These calculated values have been blurred a little, so none is exact.

The binding energy of the complex (neutral defects, isolated defects minus complex) for interstitial hydrogen paired with a substitutional carbon dopant in Si-I, according to approximate HSE06, is about 0.91 eV.
Q: What is the approximate HSE06 binding energy of the complex (neutral defects, isolated defects minus complex) for Al on Ga's site next to C on Ga's site in wurtzite GaN (P63mc)? A: -0.4 eV.
Property: binding energy of the complex (neutral defects, isolated defects minus complex); system: N on As's site next to a vacancy of As in zinc-blende GaAs (F-43m) (remark: N_As–v_As can rearrange into a lower defect; v_As can rearrange into a lower defect); approximate HSE06 value: about 0.0 eV.
For a system consisting of a titanium dopant on a hafnium site paired with a calcium dopant on a hafnium site in baddeleyite-type HfO₂ (remark: the host may rearrange around Ca_Hf–Ti_Hf(0); the host may rearrange around Ca_Hf(0)), the approximate HSE06 binding energy of the complex (neutral defects, isolated defects minus complex) is 0.4 eV.
If approximate HSE06 is used for an yttrium dopant on an aluminum site paired with a titanium dopant on an aluminum site in α-Al₂O₃ (R-3c), the resulting binding energy of the complex (neutral defects, isolated defects minus complex) is 0.1 eV.
With the approximate HSE06 functional, the binding energy of the complex (neutral defects, isolated defects minus complex) for interstitial nickel paired with a substitutional selenium dopant in diamond cubic Si works out to about 0.03 eV.
In approximate HSE06, the binding energy of the complex (neutral defects, isolated defects minus complex) associated with the oxygen vacancy paired with a nitrogen dopant on an oxygen site in C-type Y₂O₃ is about 2.6 eV.
For F on O's site next to Mg on Al's site in α-Al2O3 (R-3c), the binding energy of the complex (neutral defects, isolated defects minus complex) at the approximate HSE06 level of theory is 8.4 eV.
